Estimated by a model fitted to DFT

We ran surrogate r2SCAN+rVV10 on P-6m2 NbN(10-10) on P63mc MoN(10-10) and found that its work of separation is 3.1 J/m².

We ran surrogate r2SCAN+rVV10 on SiTe2(01-11) (P-3m1) on top of ThN(100) (Fm-3m) and found that its work of separation is 2 J/m².

We ran surrogate r2SCAN+rVV10 on Ta2Se3(10-1) (P21/m) on top of CuBr(110) (F-43m) (remark: this method failed a lab check: work of separation) and found that its work of separation is 0.3 J/m².

When LiZn(111) (Fd-3m) on top of PdGe(011) (Pnma) is calculated with surrogate r2SCAN+rVV10, the work of separation is 1.9 J/m².

We ran surrogate r2SCAN+rVV10 on PbS(111) (Fm-3m) on top of BaZrO3(100) (Pm-3m) and found that its work of separation is 0.8 J/m².

When LaCuO3(10-14) (R-3c) on top of ScPt(110) (Pm-3m) is calculated with surrogate r2SCAN+rVV10, the work of separation is 4.1 J/m².

When LuS(100) (Fm-3m) on top of CoAl2O4(100) (Fd-3m) is calculated with surrogate r2SCAN+rVV10 (remark: this method failed a lab check: work of separation), the work of separation is 2.6 J/m².

When ScAl3(100) (Pm-3m) on top of Zn(0001) (P63/mmc) is calculated with surrogate r2SCAN+rVV10, the work of separation is 1.7 J/m².

We ran surrogate r2SCAN+rVV10 on CrB(010) (Cmcm) on top of PrB6(111) (Pm-3m) and found that its work of separation is 3.3 J/m².

When Cu3TaSe4(100) (P-43m) on top of FeP2(101) (Pnnm) is calculated with surrogate r2SCAN+rVV10, the work of separation is 1.1 J/m².

When Pm-3m TbZn(111) on P63/mmc Hf3Al3C5(0001) is calculated with surrogate r2SCAN+rVV10, the work of separation is 2.7 J/m².

When NbIr(100) (P4/mmm) on top of Pt2Si(101) (I4/mmm) is calculated with surrogate r2SCAN+rVV10, the work of separation is 3.7 J/m².

We ran surrogate r2SCAN+rVV10 on MgB2(0001) (P6/mmm) on top of SrSe(100) (Fm-3m) (remark: this method failed a lab check: work of separation) and found that its work of separation is 0.8 J/m².

We ran surrogate r2SCAN+rVV10 on TbMg(111) (Pm-3m) on top of Ti(0001) (P63/mmc) and found that its work of separation is 2.6 J/m².

We ran surrogate r2SCAN+rVV10 on P63mc BeO(10-10) on Pnma CsPbBr3(010) and found that its work of separation is 0.6 J/m².

When TaN(10-10) (P-62m) on top of ScGe2(010) (Cmcm) is calculated with surrogate r2SCAN+rVV10, the work of separation is 3.2 J/m².